Estimates for ideal, clean interfaces

ML-predicted r²SCAN+rVV10 run on film of SrHCl(001) on Te2O5(001) finished: W_sep = 0.35 J m⁻²
ML-predicted r²SCAN+rVV10 run on Cd(0001) on BeO(11−20) (wurtzite type) (remark: this method failed a lab check: a work of adhesion's change between two substrates) finished: W_sep = 0.35 J m⁻²
ML-predicted r²SCAN+rVV10 run on film of ScTe(10-13) on CuAl(001) finished: W_sep = 2.19 J m⁻²
ML-predicted r²SCAN+rVV10 run on Cmcm YGe(001) on P63/mmc Sr(0001) finished: W_sep = 1.28 J m⁻²
ML-predicted r²SCAN+rVV10 run on film of ZrSi2(001) on HfB2(10-11) finished: W_sep = 3.12 J m⁻²
ML-predicted r²SCAN+rVV10 run on film of Sc5Ge3(0001) on TlSbTe2(01-12) (remark: this method failed a lab check: work of separation) finished: W_sep = 1.85 J m⁻²
ML-predicted r²SCAN+rVV10 run on Pm-3m CoAl(100) on P42/mnm SnO2(101) (remark: this method failed a lab check: work of separation) finished: W_sep = 3.45 J m⁻²
ML-predicted r²SCAN+rVV10 run on film of SrSn(010) on Ti5Se4(110) finished: W_sep = 0.77 J m⁻²
ML-predicted r²SCAN+rVV10 run on film of Mg(10-10) on RuSb2(110) (remark: this method failed a lab check: work of separation) finished: W_sep = 1.53 J m⁻²
ML-predicted r²SCAN+rVV10 run on film of Ho(0001) on Nb3Te(111) finished: W_sep = 3.15 J m⁻²
ML-predicted r²SCAN+rVV10 run on film of ZrS3(001) on MnO2(110) finished: W_sep = 0.37 J m⁻²
ML-predicted r²SCAN+rVV10 run on film of CoGa3(001) on Ge(100) (remark: this method failed a lab check: work of separation) finished: W_sep = 2.08 J m⁻²
ML-predicted r²SCAN+rVV10 run on Pnnm CrB4(101) on Pm-3m MgAu(111) finished: W_sep = 2.06 J m⁻²
ML-predicted r²SCAN+rVV10 run on film of SmSF(001) on Bi2S3(100) finished: W_sep = 0.42 J m⁻²
ML-predicted r²SCAN+rVV10 run on film of CuAl2(110) on Mg2PN3(100) (remark: this method failed a lab check: work of separation) finished: W_sep = 1.7 J m⁻²
ML-predicted r²SCAN+rVV10 run on film of Ge(110) on Ba3P4(010) finished: W_sep = 1.14 J m⁻²
ML-predicted r²SCAN+rVV10 run on Fd-3m YRh2(100) on R-3m KPrO2(10-14) (remark: this method failed a lab check: work of separation) finished: W_sep = 1.29 J m⁻²
ML-predicted r²SCAN+rVV10 run on film of Mn2Au(110) on Pb(100) finished: W_sep = 1.46 J m⁻²
ML-predicted r²SCAN+rVV10 run on film of Ta(110) on GdNbO4(010) (remark: this method failed a lab check: work of separation) finished: W_sep = 1.91 J m⁻²
ML-predicted r²SCAN+rVV10 run on film of CaAg(010) on TbMg(111) finished: W_sep = 1.4 J m⁻²
ML-predicted r²SCAN+rVV10 run on film of TiAlN2(110) [rock salt (100)] on LaAsTe(100) (remark: this method failed a lab check: work of separation) finished: W_sep = 0.63 J m⁻²
ML-predicted r²SCAN+rVV10 run on film of PaAs2(001) on Cu(110) finished: W_sep = 2.07 J m⁻²
ML-predicted r²SCAN+rVV10 run on I-43d Y2C3(110) on P-62m SrP(10-10) (remark: this method failed a lab check: work of separation) finished: W_sep = 1.72 J m⁻²
ML-predicted r²SCAN+rVV10 run on P-3m1 SrMg2Sb2(10-11) on P63/mmc BaAgP(10-10) finished: W_sep = 0.8 J m⁻²
ML-predicted r²SCAN+rVV10 run on film of LiTl(100) on GaAs(110) (remark: this method failed a lab check: work of separation) finished: W_sep = 1.2 J m⁻²
ML-predicted r²SCAN+rVV10 run on film of MoSi2(101) on Hf3Ge2(110) finished: W_sep = 3.64 J m⁻²
ML-predicted r²SCAN+rVV10 run on film of NbFeSb(110) on Li2S(110) finished: W_sep = 1.42 J m⁻²
ML-predicted r²SCAN+rVV10 run on film of LaSn3(110) on RbI(100) (remark: this method failed a lab check: work of separation) finished: W_sep = 0.37 J m⁻²
ML-predicted r²SCAN+rVV10 run on film of Nb3Al2C(110) on SrY2O4(001) (remark: this method failed a lab check: work of separation) finished: W_sep = 1.65 J m⁻²
ML-predicted r²SCAN+rVV10 run on film of BaNb4O6(100) on ThOSe(001) (remark: this method failed a lab check: work of separation) finished: W_sep = 1.17 J m⁻²
ML-predicted r²SCAN+rVV10 run on Fm-3m Rh(100) on Pbam Bi2Al4O9(010) (remark: this method failed a lab check: work of separation) finished: W_sep = 0.77 J m⁻²
ML-predicted r²SCAN+rVV10 run on Pd(001) on Nb-terminated Nb2AlC(0001) (211 MAX type) (remark: this method has passed no lab check, and failed one on pairs that react) finished: W_sep = 5.7 J m⁻²